ML estimates for possibly hypothetical materials (not first-principles results).

When glassy SiBSrOxNy (Si:B:Sr = 63:19:18, O:N = 60:40) is calculated with ML-r2SCAN (remark: a learned potential made the glass), the εs is 7.36.

When Na2CGeO5 (001) (space group P4/nmm) is calculated with ML-r2SCAN, the ionization energy is 4.22 eV.

We ran ML-r2SCAN+rVV10 on Nb3P5O20 (space group P4) and found that its bulk modulus K is 60 GPa.

When Ag2InSbTe4 (space group P1) is calculated with ML-r2SCAN, the bulk modulus K is 29.0 GPa.